Estimates, from a fitted model

For each compound: ML-estimated bulk modulus [GPa]; ML-estimated melting temperature [K]; ML-estimated total thermal conductivity [W/(m K)]
Al1 O4 Ru1: 205 1609 11
TlCoO2: 101 1373 7.2
Si₀.₉₇Ge₀.₀₃O₂: 42.2 1457 5.1
Zn₀.₅₉Co₀.₄₁O: 158 1730 6.1
O8 Ti1 W2: 79 1591 3.7
LaPd2: 108 1627 22
Os2N: 387 2154 39
PbCl₁.₉₄Br₀.₀₆: 32.2 747 0.56
H3 Nd1 O7 Se1 Zn1: 65 924 1.3
trigonal Sr₀.₀₆Ba₀.₉₄VO₂.₉ [P3̄m1]: 156 2094 7.8
H6 K3 Sc1: 21.6 910 3.2
Br12 Er1 Pb2 Ta1: 15.2 689 0.34
Ba2 Cu2 N2 Ni1 Se2: 64 1301 1.6
ordered Sn₀.₅Ge₀.₅O₂: 223 1726 37
ZnTaS: 116 1632 6.8
Al1 Bi2 K1 O7 Sn1: 77 1356 1.4